Machine-learning estimates, not calculations

ML-r²SCAN+rVV10 run on interface between palladium(111) and α-silicon nitride-type silicon nitride (10−10) (remark: this method failed its lab check) finished: ideal work of separation = 2.51 J m-2
ML-r²SCAN+rVV10 run on Al(111) on Sb2O3(100) (valentinite structure) (remark: this method failed a lab check: a work of adhesion's change between two substrates) finished: ideal work of separation = 0.27 J m-2
ML-r²SCAN+rVV10 run on P4/mbm V3B2(100) on F-43m ZnS(110) (remark: this method failed a lab check: work of separation) finished: ideal work of separation = 2.25 J m-2
ML-r²SCAN+rVV10 run on hexagonal ZrNi3(10-10) grown on orthorhombic tungsten ditelluride (001) finished: ideal work of separation = 1.43 J m-2